# Output of a DFT surrogate

ML-DFT-HSE06 run on LaPdGaN in P4/nmm finished: predicted energy gap = 0.00 eV